All values below are estimates from a machine-learned model of what the named method would give, not calculations or measurements. Some random noise has been added.

The short answer is that the surrogate r2SCAN dopant segregation energy for TiSi2 on Ge(111) with B substituting for Ge at the interface (remark: an idealized interface) is -1.29 eV.
In this work, the work of adhesion (energy per area to part the interface into relaxed surfaces, leaving the impurity where the energy is lower) for Rh(001) on ZrSiO4(101) (zircon structure) with 2.5 atoms of Cl per square nanometre where the two meet (remark: not checked against measurements) at the surrogate r2SCAN level is 0.7 J/m2.
The surrogate r2SCAN minimum segregation energy (interface minus semiconductor interior, at the most favourable site) for PtGe2 on Si(110) with an extra Co atom between lattice sites at the interface (remark: an idealized interface) is -1.5 eV.
Turning to the Rh(001)-on-O-ended delafossite-type PdCoO2(0001) interface carrying 1.1e15 atoms/cm² of Ti (remark: this method has passed no lab check, and failed one on pairs that react), the surrogate r2SCAN+rVV10 relaxed separation work amounts to about 6.65 J/m2.
The surrogate HSE06 value of the neutral complex binding energy for a complex of the Cl-on-As substitution and a vacant In site at nearest-neighbour separation in In0.5Ga0.5As, with In and Ga in alternate (001) planes (the real alloy is mostly random) is 2.36 eV.
The surrogate HSE06 pair binding energy (neutral charge states, negative if unbound) for a single Ta atom replacing Si in the first coordination shell of the O_i defect in SiGe is about 1.4 eV.
Entry for Pd on the Ce sublattice and a vacancy on the Ce sublattice in adjacent positions in the CeO2 lattice (remark: all defects neutral): surrogate HSE06 binding energy = -0.2 eV.
The entry for N occupying one O site in the first coordination shell of one Ru atom in an interstitial position in tetragonal SrTiO3 records the surrogate HSE06 neutral-pair binding energy as 2.66 eV.
System: the C interstitial at the interface that Ge(001) forms with HfGe2 (remark: an idealized interface); functional: surrogate r2SCAN; dopant segregation energy (best interface site relative to the semiconductor interior, negative if the interface is preferred): -3.5 eV.
The table lists the surrogate HSE06 pair binding energy for the nearest-neighbour pair of Au substituting for Sn and Mg at a site normally held by Sn in litharge-type SnO (remark: all defects neutral) as 0.62 eV.
In the case of the Ru(0001)/Si3N4(10-10) (β-silicon nitride structure) junction incorporating 10.2 O atoms per square nanometre (remark: not checked against measurements), the relaxed work of separation (impurity left on the energetically preferred surface) from surrogate r2SCAN is 1.29 J/m².
